Estimates, from a fitted model

AgCdGaTe3's room-temperature ML-estimated surface electron affinity is 4.3 electronvolts.